Estimated by a model fitted to DFT

We ran ML-HSE06 on tantalum on the hafnium site beside lithium at a zirconium site in HfZrO4 (space group Pc) (an ordered alloy) (remark: shallow levels aren't counted) and found that its distance of the -2/-3 level below the conduction band is 0.41 eV. When the S_O substitutional defect adjacent to As at a site normally held by Ga in β-Ga2O3 is calculated with surrogate HSE06, the binding energy for As_Ga(+2) + S_O(+4) → As_Ga–S_O(+6) is -2.03 eV. We ran ML-predicted HSE06 on W on interstitial sites with charge +6 in quartz-type GeO2 and found that its migration barrier is 1.8 eV. We ran estimated HSE06 on the nearest-neighbour pair of B on the Si sublattice and a single Cl atom replacing N in orthorhombic Si2N2O and found that its binding energy (positive if they attract) (B_Si(-1) + Cl_N(+2) → B_Si–Cl_N(+1)) is 3.18 eV. We ran estimated HSE06 on a complex of chlorine in place of one carbon atom and tin on the carbon site in 3C-SiC and found that its binding energy (positive if they attract) (Cl_C(+3) + Sn_C(0) → Cl_C–Sn_C(+3)) is 0.03 eV. We ran ML-predicted HSE06 on one Ca atom in place of a host Sn atom immediately neighbouring the F interstitial in rutile SnO2 and found that its pair binding energy at total charge +1 is 1.38 eV. We ran surrogate HSE06 on a complex of hafnium substituting for gallium and lutetium substituting for gallium in alpha-GaN and found that its pair binding energy for a Fermi level at the valence band's top is 0.07 eV. We ran ML-estimated HSE06 on an O vacancy beside S at an O site in α-Al2O3 (remark: shallow levels aren't counted) and found that its transition level for -1/-2 relative to the VBM is 7.68 eV. We ran ML-estimated r2SCAN on diffusing Al interstitials [+1] in ZnO (wurtzite) and found that its hopping barrier for long-range diffusion is 1.14 eV. We ran ML-HSE06 on the 1NN complex of Ga substituting for Ti with Ga at a site normally held by Ti in antiferrodistortive SrTiO3 and found that its binding energy with the Fermi level at the host's own trapped hole's level is 0.41 eV. We ran ML-estimated r2SCAN on migration of interstitial W in ZrO2 (space group P21/c) (monoclinic, charge +4) and found that its energy barrier for diffusion (excluding formation) is 2.62 eV. When a complex of lanthanum on the hafnium site and a manganese atom occupying a hafnium site in baddeleyite-type HfO2 is calculated with surrogate HSE06, the binding energy for all-neutral constituents is 1.01 eV. We ran ML-estimated HSE06 on the Al_Si-Na_Si complex in alpha-quartz SiO2 and found that its pair binding energy (Al_Si(-1) + Na_Si(0) → Al_Si–Na_Si(-1)) is 1.19 eV. We ran ML-estimated HSE06 on a Li_i interstitial beside interstitial hydrogen in SiGe, ordered as zinc blende (the real alloy is random) and found that its binding energy for E_F pinned at mid-gap is 0.79 eV. When interstitial Ag diffusion in AlN (space group P63mc) (wurtzite, charge +2) is calculated with ML-r2SCAN, the rate-limiting migration barrier is 1.03 eV. When Mg in place of one B atom next to a vacant N site in h-BN (space group P63/mmc) is calculated with ML-estimated HSE06, the energy gain upon Mg_B(-1) + v_N(0) → Mg_B–v_N(-1) is 3.5 eV.